Task: estimate the ML-r2SCAN+rVV10 with HSE06 band edges result for monolayer WSi2N4 on Cu(111) (remark: this method failed a lab check).
Answer: barrier height ΦBn 1.23 eV

Q: What does ML-r2SCAN+rVV10 with HSE06 band edges give for monolayer BiOBr on NiSi2(111) (remark: this method failed a lab check)?
A: The barrier height ΦBn is -0.22 eV.

Q: What does ML-r2SCAN+rVV10 with HSE06 band edges give for a Ti2CCl2 contact to 1L GaTe (remark: this method failed a lab check)?
A: The barrier height ΦBn is 1.13 eV.

Q: What does ML-r2SCAN+rVV10 with HSE06 band edges give for a Nb(110) contact to 1L MoS2 (remark: this method failed a lab check)?
A: The barrier height ΦBn is 0.80 eV.

Task: estimate the ML-r2SCAN+rVV10 with HSE06 band edges result for a HfTe2 contact to 1L BiOBr (remark: this method failed a lab check).
Answer: barrier height ΦBn 0.00 eV

Q: What does ML-r2SCAN+rVV10 with HSE06 band edges give for a ZrC(100) contact to 1L SnO (remark: this method failed a lab check)?
A: The barrier height ΦBn is 1.81 eV.

Q: What does ML-r2SCAN+rVV10 with HSE06 band edges give for monolayer MoSSe (S side down) on HfN(100) (remark: this method failed a lab check)?
A: The barrier height ΦBn is 0.36 eV.

Task: estimate the ML-r2SCAN+rVV10 with HSE06 band edges result for monolayer α-In2Se3 (octahedral In down) on RhTe2 (remark: this method failed a lab check).
Answer: barrier height ΦBn -0.15 eV

Q: What does ML-r2SCAN+rVV10 with HSE06 band edges give for a RuO2(110) contact to 1L α-In2Se3 (octahedral In down) (remark: this method failed a lab check)?
A: The barrier height ΦBn is 0.10 eV.

Q: What does ML-r2SCAN+rVV10 with HSE06 band edges give for monolayer Bi2Se3 on Rh(100) (remark: this method failed a lab check)?
A: The barrier height ΦBn is -0.53 eV.

Task: estimate the ML-r2SCAN+rVV10 with HSE06 band edges result for a Hf(0001) contact to 1L GaS (remark: this method failed a lab check).
Answer: barrier height ΦBn 1.67 eV

Task: estimate the ML-r2SCAN+rVV10 with HSE06 band edges result for monolayer MoSSe (Se side down) on TaN(100) (remark: this method failed a lab check).
Answer: barrier height ΦBn 0.45 eV

Q: What does ML-r2SCAN+rVV10 with HSE06 band edges give for an As(01-12) contact to 1L HfS2 (remark: this method failed a lab check)?
A: The barrier height ΦBn is 0.25 eV.

Task: estimate the ML-r2SCAN+rVV10 with HSE06 band edges result for monolayer PbI2 on Pb(100) (remark: this method failed a lab check).
Answer: barrier height ΦBn -0.24 eV

Task: estimate the ML-r2SCAN+rVV10 with HSE06 band edges result for a Tl(10-10) contact to 1L phosphorene (remark: this method failed a lab check).
Answer: barrier height ΦBn 0.31 eV

Task: estimate the ML-r2SCAN+rVV10 with HSE06 band edges result for a HfN(100) contact to 1L HfS2 (remark: this method failed a lab check).
Answer: barrier height ΦBn 0.22 eV

Task: estimate the ML-r2SCAN+rVV10 with HSE06 band edges result for a Bi(0001) contact to 1L MoSi2N4 (remark: this method failed a lab check).
Answer: barrier height ΦBn 0.30 eV

Task: estimate the ML-r2SCAN+rVV10 with HSE06 band edges result for a TiS2 contact to 1L Bi2Se3 (remark: this method failed a lab check).
Answer: barrier height ΦBn 0.35 eV

Task: estimate the ML-r2SCAN+rVV10 with HSE06 band edges result for a Ga(010) contact to 1L MoTe2 (remark: this method failed a lab check).
Answer: barrier height ΦBn 0.55 eV

Task: estimate the ML-r2SCAN+rVV10 with HSE06 band edges result for a Pt(100) contact to 1L ZrS3 (remark: this method failed a lab check).
Answer: barrier height ΦBn 0.35 eV

Q: What does ML-r2SCAN+rVV10 with HSE06 band edges give for a ZrSiS contact to 1L h-BN (remark: this method failed a lab check)?
A: The barrier height ΦBn is 3.70 eV.

Task: estimate the ML-r2SCAN+rVV10 with HSE06 band edges result for a HfTe2 contact to 1L SnSe (remark: this method failed a lab check).
Answer: barrier height ΦBn 1.44 eV

Task: estimate the ML-r2SCAN+rVV10 with HSE06 band edges result for a RuAl(110) contact to 1L PbI2 (remark: this method failed a lab check).
Answer: barrier height ΦBn 0.72 eV

Task: estimate the ML-r2SCAN+rVV10 with HSE06 band edges result for a ZrC(100) contact to 1L InSe (remark: this method failed a lab check).
Answer: barrier height ΦBn 0.10 eV

Q: What does ML-r2SCAN+rVV10 with HSE06 band edges give for a NiTe2 contact to 1L BiOI (remark: this method failed a lab check)?
A: The barrier height ΦBn is -0.15 eV.

Q: What does ML-r2SCAN+rVV10 with HSE06 band edges give for monolayer GaTe on NiSi2(111) (remark: this method failed a lab check)?
A: The barrier height ΦBn is 0.91 eV.

Q: What does ML-r2SCAN+rVV10 with HSE06 band edges give for a CoSi2(111) contact to 1L GeSe (remark: this method failed a lab check)?
A: The barrier height ΦBn is 1.16 eV.

Task: estimate the ML-r2SCAN+rVV10 with HSE06 band edges result for a NbN(100) contact to 1L SnS2 (remark: this method failed a lab check).
Answer: barrier height ΦBn 0.23 eV

Task: estimate the ML-r2SCAN+rVV10 with HSE06 band edges result for a Ru(11-20) contact to 1L PtS2 (remark: this method failed a lab check).
Answer: barrier height ΦBn 1.82 eV

Q: What does ML-r2SCAN+rVV10 with HSE06 band edges give for a NiAl(110) contact to 1L MoTe2 (remark: this method failed a lab check)?
A: The barrier height ΦBn is 0.54 eV.

Q: What does ML-r2SCAN+rVV10 with HSE06 band edges give for a Ru(11-20) contact to 1L GeS (remark: this method failed a lab check)?
A: The barrier height ΦBn is 0.91 eV.

Task: estimate the ML-r2SCAN+rVV10 with HSE06 band edges result for a graphite contact to 1L PdS2 (remark: this method failed a lab check).
Answer: barrier height ΦBn 0.65 eV